Estimates for ideal, clean interfaces

{"formula": "P6_3/mmc Re(0001) on a P-3m1 SrMg2As2(0001) substrate", "xc": "surrogate r²SCAN+rVV10", "remark": "this method failed a lab check: work of separation", "work of separation W_sep [J/m²]": 2.04}